Machine-learning estimates, not calculations

Q: What does ML-predicted HSE06 hybrid DFT give for Y on Zr's site next to interstitial vanadium (V, which isn't a vacancy) in monoclinic ZrO2 in P21/c?
A: The binding energy for Y(Zr) (q = -1) + vanadiumᵢ (q = +3) ⇌ (Y(Zr)–vanadiumᵢ) (q = +2) (positive if bound) is 0.82 eV.

Task: estimate the estimated HSE06 result for N on O's site next to a vacancy of Hf in HfZrO4 in Pc (an ordered alloy).
Answer: energy released by the reaction N_O(0) + v_Hf(-1) → N_O–v_Hf(-1) 3.63 eV

Task: estimate the estimated HSE06 result for Br replacing an O atom paired with substitutional N on the O sublattice in bixbyite In2O3.
Answer: energy released by the reaction Br_O(+1) + N_O(-1) → Br_O–N_O(0) 0.63 eV

Q: What does surrogate HSE06 give for the S_O-Y_Ga complex in β-Ga2O3?
A: The binding energy, neutral complex from neutral partners is -0.36 eV.